Machine-learning estimates, not calculations

1. monoclinic HfO2 (P21/c), Be on Hf's site next to F on O's site: estimated DFT-HSE06 binding energy (positive if they attract) (between neutral defects) 4.92 eV